Estimated by a model fitted to DFT

## Fm-3m PtIn2(111) on Fm-3m Ca(100)
ML-predicted r2SCAN+rVV10 results
work of separation W_sep: 1.86 J m-2